Surrogate-model predictions

We ran surrogate r2SCAN+rVV10 on Cmcm ScGe(010) on P63/mcm Hf5Ge3(10-10) and found that its work of separation is 2.78 J/m².

When cubic MgPd(110) on a SiC(100) [F$\bar{4}$3m] substrate is calculated with surrogate r2SCAN+rVV10 (remark: this method failed a lab check: work of separation), the work of separation is 3.86 J/m².

When cubic LiZn(100) on a D0a Cu$_{3}$Al(021) substrate is calculated with surrogate r2SCAN+rVV10, the work of separation is 2.18 J/m².

When tetragonal BiOI(001) on a tetragonal Cu$_{2}$ZnGeSe$_{4}$(001) substrate is calculated with surrogate r2SCAN+rVV10, the work of separation is 0.41 J/m².

We ran surrogate r2SCAN+rVV10 on P-6m2 MoP(10-10) on P21/c TaON(100) (remark: this method failed a lab check: work of separation) and found that its work of separation is 1.22 J/m².

We ran surrogate r2SCAN+rVV10 on tetragonal Mn$_{2}$Au(001) on an orthorhombic MoGe$_{2}$(101) substrate and found that its work of separation is 3.23 J/m².

We ran surrogate r2SCAN+rVV10 on cubic ThN(100) on a PbFCl-type NdSF(001) substrate (remark: this method failed a lab check: work of separation) and found that its work of separation is 1.55 J/m².

When P4/mbm V3B2(110) on I41/amd Sn(100) is calculated with surrogate r2SCAN+rVV10, the work of separation is 3.21 J/m².

We ran surrogate r2SCAN+rVV10 on cubic Laves phase ZrW$_{2}$(111) on a corundum-type Mg$_{4}$Nb$_{2}$O$_{9}$(0001) substrate (remark: this method failed a lab check: work of separation) and found that its work of separation is 2.51 J/m².

When PbFCl-type LaSF(001) on a cubic ZnSe(100) substrate is calculated with surrogate r2SCAN+rVV10, the work of separation is 0.85 J/m².

We ran surrogate r2SCAN+rVV10 on hexagonal TaSi$_{2}$(10$\bar{1}$1) on a face-centered cubic Ni(110) substrate and found that its work of separation is 4.73 J/m².

When hexagonal ScB$_{2}$(10$\bar{1}$1) on a cubic La(111) substrate is calculated with surrogate r2SCAN+rVV10, the work of separation is 2.54 J/m².

We ran surrogate r2SCAN+rVV10 on tetragonal Ba$_{2}$Nb$_{5}$O$_{9}$(001) on an orthorhombic LaOS(111) substrate (remark: this method failed a lab check: work of separation) and found that its work of separation is 1.27 J/m².

When cubic V$_{3}$Si(110) on a cubic LuPd(110) substrate is calculated with surrogate r2SCAN+rVV10, the work of separation is 3.35 J/m².

We ran surrogate r2SCAN+rVV10 on P42/mnm TaO2(100) on P6/mmm HfB2(0001) and found that its work of separation is 3.34 J/m².

We ran surrogate r2SCAN+rVV10 on tetragonal Sn(101) on a hexagonal Be(10$\bar{1}$0) substrate and found that its work of separation is 1.63 J/m².

We ran surrogate r2SCAN+rVV10 on rhombohedral PdCoO$_{2}$(01$\bar{1}$5) on a vacancy-ordered double perovskite Cs$_{2}$ZrCl$_{6}$(100) substrate (remark: this method failed a lab check: work of separation) and found that its work of separation is 0.58 J/m².

When tetragonal CuGaS$_{2}$(110) on an orthorhombic MgGeN$_{2}$(010) substrate is calculated with surrogate r2SCAN+rVV10, the work of separation is 0.9 J/m².

We ran surrogate r2SCAN+rVV10 on cubic TaC(100) on an orthorhombic BaPd(010) substrate and found that its work of separation is 1.12 J/m².

When cubic CoGa(110) on a tetragonal TaP(001) substrate is calculated with surrogate r2SCAN+rVV10, the work of separation is 4.34 J/m².

We ran surrogate r2SCAN+rVV10 on cubic Laves phase YNi$_{2}$(100) on a cubic YSe(100) substrate and found that its work of separation is 1.66 J/m².

When spinel ZnCr$_{2}$O$_{4}$(100) on an orthorhombic SiSe$_{2}$(010) substrate is calculated with surrogate r2SCAN+rVV10, the work of separation is 0.73 J/m².

We ran surrogate r2SCAN+rVV10 on cubic SrMg(110) on an orthorhombic Sc$_{2}$S$_{3}$(001) substrate (remark: this method failed a lab check: work of separation) and found that its work of separation is 1.22 J/m².

We ran surrogate r2SCAN+rVV10 on P-6m2 InSe(0001) on I-42m Ag2BaGeS4(110) and found that its work of separation is 0.35 J/m².

We ran surrogate r2SCAN+rVV10 on rhombohedral Al$_{2}$O$_{3}$(11$\bar{2}$3) on a hexagonal GaN(10$\bar{1}$0) substrate and found that its work of separation is 1.86 J/m².

We ran surrogate r2SCAN+rVV10 on the Mg(0001)–LiTaO$_{3}$(10$\bar{1}$0) interface (remark: this method failed a lab check: a work of adhesion's change between two substrates) and found that its work of separation is 1.16 J/m².

When trigonal SiTe$_{2}$(0001) on a delafossite PtCoO$_{2}$(01$\bar{1}$2) substrate is calculated with surrogate r2SCAN+rVV10, the work of separation is 0.97 J/m².

We ran surrogate r2SCAN+rVV10 on the V(110)–NaTaO$_{3}$(001) interface (remark: this method failed a lab check: a work of adhesion's change between two substrates) and found that its work of separation is 2.46 J/m².

When cubic ThN(111) on a cubic YB$_{6}$(111) substrate is calculated with surrogate r2SCAN+rVV10, the work of separation is 2.99 J/m².

When cubic LaMg(110) on an orthorhombic Ru$_{5}$Si$_{3}$(110) substrate is calculated with surrogate r2SCAN+rVV10, the work of separation is 3.45 J/m².

We ran surrogate r2SCAN+rVV10 on hexagonal Hf$_{5}$Si$_{3}$(10$\bar{1}$0) on a CsCl-type TbMg(100) substrate and found that its work of separation is 2.89 J/m².

We ran surrogate r2SCAN+rVV10 on L12 Ni$_{3}$Si(110) on a tetragonal RbN$_{3}$(112) substrate (remark: this method failed a lab check: work of separation) and found that its work of separation is 1.01 J/m².